{"compound": "Fm-3m BaO(100)/Pnma LaRhO₃(100)", "method": "ML-r2SCAN+rVV10 with HSE06 band edges", "VBM of BaO relative to LaRhO₃ [eV]": -0.40}